Within ML-r2SCAN meta-GGA, a film of BaIr on amorphous Al2O3 (remark: a learned potential made the glass) is found to have a rigid work of separation of 1.7 J/m^2.